compound & space group & functional & permittivity at 633 nm (ε1) \\
\hline
Cs$_{7}$Zn$_{16}$NiPd$_{7}$ & P2$_{1}$/m, No. 11 & ML-r2SCAN & -3.7 \\